Estimated by a model fitted to DFT

Within ML-predicted r2SCAN, Sr_i^+2 in wurtzite BeO is found to have a migration barrier of 1.56 eV. Within estimated r2SCAN, the interstitial Re atom [+2] in GaP (F-43m) (zinc-blende) is found to have a rate-limiting migration barrier of 1.35 eV. Within surrogate r2SCAN, Pd migration by the interstitial mechanism in SnO (P4/nmm) (tetragonal, charge +3) is found to have a rate-limiting migration barrier of 1 eV. Within surrogate r2SCAN, S(i) in charge state 0 in YF3 (Pnma) (orthorhombic) is found to have a migration energy of 0.63 eV. The Zr_Zn-V_Zn pair carrying total charge -2 in ZnO (P63mc) (wurtzite) was studied in ML-estimated r2SCAN, where its rate-limiting migration barrier equals 1.36 eV. Within surrogate r2SCAN, the +4 state of interstitial Hf atoms in bulk 2H-WS2 is found to have an activation energy for migration of 1.52 eV. Within ML-predicted r2SCAN, P on the As site paired with a As vacancy [+3] in AlAs (F-43m) (zinc-blende) is found to have a migration barrier of 2.12 eV. Tantalum migration by the interstitial mechanism in ZrSiO4 (I41/amd) (zircon-type, charge +2) was studied in ML-estimated HSE06, where its migration energy equals 0.5 eV. Mobile interstitial Br carrying total charge -1 in GaSb (zinc-blende) was studied in estimated r2SCAN, where its kinetic barrier to long-range diffusion equals 0.98 eV. Within surrogate HSE06, the +1 state of the interstitial Na atom in LiTaO3 (rhombohedral) is found to have an activation energy for migration of 1.68 eV. Within surrogate r2SCAN, vacancy-mediated Ge_N (V_N partner) in TaN (P-6m2) (WC-type) is found to have a migration barrier of 5.07 eV. Co in interstitial configuration in charge state 0 in CdTe (F-43m) (zinc-blende) was studied in estimated r2SCAN, where its long-range migration barrier equals 0.38 eV. Within ML-r2SCAN, Ba hopping via vacancies in Sc2O3 (Ia-3) (bixbyite, on Sc's site, paired with a vacancy of Sc, charge -4) is found to have a migration enthalpy of 2.73 eV. W migration by the vacancy mechanism in GaN (P63mc) (wurtzite, on Ga's site, paired with a vacancy of Ga, charge -2) was studied in surrogate r2SCAN, where its migration energy equals 2.94 eV. The Bi_Si-V_Si pair with charge 0 in Si (Fd-3m) (diamond-cubic) was studied in surrogate HSE06, where its migration barrier equals 1.76 eV. I migration by the interstitial mechanism in Al2O3 (R-3c) (corundum, charge +1) was studied in estimated r2SCAN, where its energy barrier for diffusion (excluding formation) equals 1.78 eV.